Surrogate-model predictions

HfO2 (hafnium(IV) oxide) (space group Pca21), migration of the As interstitial, polar orthorhombic, neutral charge state; estimated HSE06 hybrid DFT; migration barrier 1 eV